Si2P2S in Cmc21, orthorhombic by ML-r²SCAN -> maximum squared thickness-shear coupling factor 1 %
Mn7Nb5 in Cmmm, orthorhombic by ML-r²SCAN -> average sound speed v_avg 3.1 km s⁻¹
SrO(100) covered by YCu5(0001) by ML-r²SCAN+rVV10 -> shortest interatomic distance across the interface 2.1 angstrom
RbEuIrI4Br3 in Pnma by ML-r²SCAN+rVV10 -> maximum phonon wavenumber 202 1/cm
C5H10CrClO8 in P21 by ML-r²SCAN+rVV10 -> longitudinal elastic wave velocity (v_l) 4.3 km s⁻¹
Ta2V2C3 in C2/m, monoclinic by ML-r²SCAN -> quasi-static Q_LSPR (−ε_1/ε_2) at 633 nm 0.0
MnRhS4 in P2/m by ML-r²SCAN+rVV10 -> longitudinal elastic wave velocity (v_l) 4.8 km s⁻¹
MgGeO3(110) covered by Nb5Te4(110) by ML-r²SCAN+rVV10 -> interface dipole Δ 0.1 eV